Estimates, from a fitted model

compound | ML-estimated Young's modulus [GPa]
Nb₀.₉₀₉Ge₀.₇B₁.₃ | 352
P₂PtSeO₇ | 51
Gd4Ti3O12 (P-1) | 222
V₂Bi₂PtO₁₀ | 108
ZrV4C5 | 437
Ti₀.₂Hf₀.₈N | 413
NbTiHfTaCrC₅ | 459
Ce₀.₂Ti₀.₈ | 72
Te₀.₁Cs₀.₉ | 2.52
YbAs0.8C1.2 | 93
Mn₀.₇₅Fe₀.₂₅O | 134
SrCo₃Ti₄O₁₂ | 248
Cr₀.₂₁W₀.₇₉ | 376
Ti₂N₂O | 241
triclinic As₈H₁₂PdC₄ (P-1) | 16.8
ordered Al₀.₅In₀.₅ | 34.7
NiC | 240
CaSb₂S | 55
YbO₆ | 37.1
Cs0.69Ta0.075Cr2.01Nb0.225 | 49.5
CaNd2Al2O7 | 257
Ta₀.₉₉Nb₀.₀₁C₀.₉₉ | 511
ZrCuN₂ | 202
Mg₀.₇₅Sr₀.₂₅O | 212
SmB2Rh2C | 169
Gd2Be9Co3 | 186
HfSTaTiZrC₅ | 363
cubic Si₀.₂₅Sn₀.₇₅ (Fd-3m) | 71
Ho₂Zr₂O₇ | 234
Mn₂.₇₇Ge₁.₂₃P₀.₉₅ | 174
Li₇Mn₀.₇₂Ge₀.₂₈N₄ | 137
CRu3 | 326